Estimates for ideal, clean interfaces

Task: estimate the ML-estimated r2SCAN+rVV10 result for Pnma PtSi(101) grown on I41/a BaMoO4(101) (remark: this method failed a lab check: work of separation).
Answer: work of separation 0.64 J/m²

Task: estimate the ML-estimated r2SCAN+rVV10 result for I41/amd MoB(001) grown on R-3m Ba3Nb2O8(01-12) (remark: this method failed a lab check: work of separation).
Answer: work of separation 0.89 J/m²

Q: What does ML-estimated r2SCAN+rVV10 give for P63/mmc Tm(10-11) on P-3m1 SrZn2P2(0001) (remark: this method failed a lab check: work of separation)?
A: The work of separation is 2.31 J/m².

Task: estimate the ML-estimated r2SCAN+rVV10 result for I4/mmm TiAl3(001) on Fm-3m LaSe(100).
Answer: work of separation 1.56 J/m²

Task: estimate the ML-estimated r2SCAN+rVV10 result for Pnma Ir2Si(001) grown on Pn-3m SiC2N4(110) (remark: this method failed a lab check: work of separation).
Answer: work of separation 0.66 J/m²

Task: estimate the ML-estimated r2SCAN+rVV10 result for P-3m1 Ta2C(01-11) on P4/mmm BaNb7O9(001).
Answer: work of separation 1.95 J/m²

Task: estimate the ML-estimated r2SCAN+rVV10 result for Cmcm NiB(111) on Pm-3m HfRu(111).
Answer: work of separation 4.3 J/m²

Task: estimate the ML-estimated r2SCAN+rVV10 result for Pm-3m Ti3InN(100) grown on I4/m Nb4N5(100).
Answer: work of separation 3.67 J/m²

Task: estimate the ML-estimated r2SCAN+rVV10 result for P6/mmm LaGa2(0001) on Pnna SnWO4(010) (remark: this method failed a lab check: work of separation).
Answer: work of separation 2.07 J/m²

Task: estimate the ML-estimated r2SCAN+rVV10 result for Pm-3n V3Si(111) on F-43m GaN(111)A (remark: this method failed a lab check: work of separation).
Answer: work of separation 4.5 J/m²

Task: estimate the ML-estimated r2SCAN+rVV10 result for Pnma Sr2Sn(101) grown on Pnma GeS(100).
Answer: work of separation 1.04 J/m²

Task: estimate the ML-estimated r2SCAN+rVV10 result for Pm-3m NbO(100) grown on Fm-3m GdSb(100).
Answer: work of separation 2.99 J/m²